Machine-learning estimates, not calculations

1. hexagonal MoS2 (0001) with a BaMoO3 (100) overlayer: estimated r²SCAN+rVV10 (remark: this method failed a lab check: work of separation) work of separation per unit area 1.17 J/m2
2. AgMg(110) on ZrC(001) (rock salt structure): estimated r²SCAN+rVV10 (remark: this method has passed no lab check, and failed one on pairs that react) interface separation energy 1.57 J/m2
3. CaMg2As2 (10-11) with a Nb2Se (001) overlayer: estimated r²SCAN+rVV10 (remark: this method failed a lab check: work of separation) work of separation per unit area 0.77 J/m2
4. Nb5N6 (0001) with an ErMg (100) overlayer: estimated r²SCAN+rVV10 work of separation per unit area 3.29 J/m2
5. TiO2 (110) [P4_2/mnm] with a NiMnSb (110) overlayer: estimated r²SCAN+rVV10 (remark: this method failed a lab check: work of separation) work of separation per unit area 1.15 J/m2
6. P63/mmc C(0001) on I4/mcm Ta2B(101): estimated r²SCAN+rVV10 work of separation per unit area 1.31 J/m2
7. LaCuO3 (01-12) with an YH2 (110) overlayer: estimated r²SCAN+rVV10 work of separation per unit area 5.04 J/m2
8. TiRe (110) with a Nb2Se (100) overlayer: estimated r²SCAN+rVV10 work of separation per unit area 3.37 J/m2
9. HfSiO4 (101) with a PdCoO2 (01-15) overlayer: estimated r²SCAN+rVV10 (remark: this method failed a lab check: work of separation) work of separation per unit area 1.41 J/m2
10. V2C (110) with a LiPd (0001) overlayer: estimated r²SCAN+rVV10 work of separation per unit area 3.97 J/m2
11. BaNbO3 (110) with a Pt3Ge (112) overlayer: estimated r²SCAN+rVV10 work of separation per unit area 2.14 J/m2
12. Sc2C (01-11) with a Ni (111) overlayer: estimated r²SCAN+rVV10 work of separation per unit area 3.36 J/m2